# Approximate values from a learned model for possibly hypothetical materials

Ba4Ag9Pd3Pt7 (Pmmm), (001) surface plane by ML-DFT-r2SCAN -> OOH adsorption energy using the regularized-restored SCAN (r²SCAN) functional 2.56 eV
C10H8FeN4O2 (P-1), (1-11) surface by ML-DFT-r2SCAN -> CO adsorption energy using the regularized-restored SCAN (r²SCAN) functional -0.59 eV
Ti3SnB (Pm-3m), (100) surface plane by ML-RPBE -> RPBE-calculated hydrogen adsorption energy ΔE_H* -0.76 eV
SrMg3In (P4/nmm), (001) surface plane by ML-RPBE -> RPBE-calculated oxygen adsorption energy ΔE_O* -1.65 eV
CaCu3Ga2 (P6/mmm), (11-22) surface plane by ML-DFT-r2SCAN -> CO adsorption energy using the regularized-restored SCAN (r²SCAN) functional -1.10 eV
FeCo2Si3 (P4/mmm), (001) surface plane by ML-RPBE -> CO adsorption energy (RPBE) -0.95 eV
Cd15NiTe15 (Pc), (010) surface plane by ML-RPBE -> RPBE-calculated carbon adsorption energy ΔE_C* 4.45 eV
CaZn15S16 (P3m1), (11-20) surface plane by ML-DFT-r2SCAN -> r2SCAN-calculated fluorine adsorption energy ΔE_F 0.67 eV
ScSe (Fm-3m), (100) surface plane by ML-RPBE -> RPBE-calculated hydrogen adsorption energy ΔE_H* 0.21 eV
Cd2Al2Te5 (C2), (001) surface plane by an ML model of the study of adsorption in HSE06 (starting from r2SCAN's structures) -> HSE06 adsorption energy of COOH 0.15 eV
Hf2Nb3Ga (P63/mmc), (11-22) surface plane by an ML model of the study of adsorption in HSE06 (starting from r2SCAN's structures) -> HSE06 adsorption energy of CO -3.31 eV
Ta8B11 (R3m), (11-20) surface plane by ML-RPBE -> RPBE-calculated hydrogen adsorption energy ΔE_H* -0.58 eV